# Machine-learning estimates for materials that may not exist (not simulated directly)

Q: What does ML-r²SCAN + spin-orbit coupling give for C$_{10}$H$_{15}$NO (space group No. 4)?
A: The conduction spin splitting is 0 meV.

Q: What does ML-r²SCAN + spin-orbit coupling give for ordered K$_{0.5}$Li$_{0.5}$Te$_{0.5}$Se$_{1.5}$ (space group No. 11)?
A: The conduction spin splitting is 0 meV.

Q: What does ML-r²SCAN + spin-orbit coupling give for C$_{19}$H$_{10}$BrNO$_{4}$ (space group No. 9)?
A: The conduction spin splitting is 0 meV.

Task: estimate the ML-r²SCAN + spin-orbit coupling result for Al$_{10}$PdBa$_{3}$O$_{20}$ (space group No. 12).
Answer: conduction spin splitting 0 meV

Q: What does ML-r²SCAN + spin-orbit coupling give for Sc$_{3}$PSe$_{6}$ (space group No. 36)?
A: The conduction spin splitting is 0 meV.

Task: estimate the ML-r²SCAN + spin-orbit coupling result for ordered Rb$_{0.5}$Cs$_{0.5}$NO$_{3}$ (space group No. 15).
Answer: conduction spin splitting 0 meV

Task: estimate the ML-r²SCAN + spin-orbit coupling result for FrBiSe2 (space group R-3m).
Answer: conduction spin splitting 0 meV

Task: estimate the ML-r²SCAN + spin-orbit coupling result for Zn$_{2}$TaO$_{5}$H (space group No. 58).
Answer: conduction spin splitting 0 meV

Q: What does ML-r²SCAN + spin-orbit coupling give for GeI$_{4}$O$_{12}$ (space group No. 2)?
A: The conduction spin splitting is 0 meV.

Q: What does ML-r²SCAN + spin-orbit coupling give for ThSrTeO$_{6}$ (space group No. 163)?
A: The conduction spin splitting is 0 meV.

Task: estimate the ML-r²SCAN + spin-orbit coupling result for In$_{2}$SiMoO$_{8}$ (space group No. 65).
Answer: conduction spin splitting 0 meV

Q: What does ML-r²SCAN + spin-orbit coupling give for Y3ONTe2 (space group C2/m)?
A: The conduction spin splitting is 0 meV.

Task: estimate the ML-r²SCAN + spin-orbit coupling result for V$_{2}$Ca$_{2}$O$_{7}$ (space group No. 20).
Answer: conduction spin splitting 0 meV

Task: estimate the ML-r²SCAN + spin-orbit coupling result for Ti3O5(OH)2 (space group C2/m).
Answer: conduction spin splitting 0 meV

Task: estimate the ML-r²SCAN + spin-orbit coupling result for BeNa$_{3}$O$_{3}$F$_{14}$ (space group No. 2).
Answer: conduction spin splitting 0 meV

Q: What does ML-r²SCAN + spin-orbit coupling give for WCaZn$_{2}$O$_{6}$ (space group No. 225)?
A: The conduction spin splitting is 0 meV.

Q: What does ML-r²SCAN + spin-orbit coupling give for BiGa$_{2}$SbS$_{6}$ (space group No. 44)?
A: The conduction spin splitting is 123 meV.

Task: estimate the ML-r²SCAN + spin-orbit coupling result for WAlNa$_{2}$O$_{5}$F (space group No. 74).
Answer: conduction spin splitting 0 meV

Q: What does ML-r²SCAN + spin-orbit coupling give for ThLiNaSe$_{3}$ (space group No. 63)?
A: The conduction spin splitting is 0 meV.

Task: estimate the ML-r²SCAN + spin-orbit coupling result for U$_{2}$AcNa$_{3}$O$_{9}$ (space group No. 164).
Answer: conduction spin splitting 0 meV

Q: What does ML-r²SCAN + spin-orbit coupling give for Ba$_{6}$Sb$_{2}$O$_{11}$ (space group No. 1)?
A: The conduction spin splitting is 0 meV.

Task: estimate the ML-r²SCAN + spin-orbit coupling result for Sr$_{6}$RbCs$_{6}$Sb$_{3}$P$_{18}$ (space group No. 4).
Answer: conduction spin splitting 0 meV

Task: estimate the ML-r²SCAN + spin-orbit coupling result for TaON (space group P1).
Answer: conduction spin splitting 15 meV

Task: estimate the ML-r²SCAN + spin-orbit coupling result for Rb$_{2}$SiTe$_{2}$S (space group No. 2).
Answer: conduction spin splitting 0 meV

Task: estimate the ML-r²SCAN + spin-orbit coupling result for Mo$_{4}$H$_{14}$Ga$_{2}$N$_{2}$Se$_{5}$ (space group No. 15).
Answer: conduction spin splitting 0 meV

Task: estimate the ML-r²SCAN + spin-orbit coupling result for FeOBr (space group No. 14).
Answer: conduction spin splitting 0 meV

Task: estimate the ML-r²SCAN + spin-orbit coupling result for Na2Te (space group Fm-3m).
Answer: conduction spin splitting 0 meV

Q: What does ML-r²SCAN + spin-orbit coupling give for HgZnPO$_{5}$H (space group No. 62)?
A: The conduction spin splitting is 0 meV.

Task: estimate the ML-r²SCAN + spin-orbit coupling result for ThSrN$_{2}$ (space group No. 194).
Answer: conduction spin splitting 0 meV

Q: What does ML-r²SCAN + spin-orbit coupling give for ZrAl$_{4}$La$_{4}$SrO$_{15}$ (space group No. 51)?
A: The conduction spin splitting is 0 meV.

Q: What does ML-r²SCAN + spin-orbit coupling give for Sc$_{2}$Ba$_{3}$O$_{5}$F$_{2}$ (space group No. 139)?
A: The conduction spin splitting is 0 meV.

Task: estimate the ML-r²SCAN + spin-orbit coupling result for PbAgFrS$_{2}$ (space group No. 12).
Answer: conduction spin splitting 0 meV